The (102) surface of Ca3AlAs3 (Pnma) was studied in ML-r2SCAN, where its specific surface energy equals 0.7 J m⁻².